Estimates from a network trained on simulations for real and hypothetical materials:

Compound & Method & ΔE$_v$ (CuAlS$_2$ relative to SnO) [eV] \\
\hline
CuAlS$_2$(103) (I-42d)/SnO(001) (P4/nmm) heterojunction & ML-r2SCAN+rVV10 with HSE06 band edges & -1.05 \\